Surrogate-model predictions

θ-Al2O3, Mg on Al's site next to S on O's site
functional: estimated HSE06
remark: shallow levels aren't counted
0/-1 level, VBM-referenced: 2.11 eV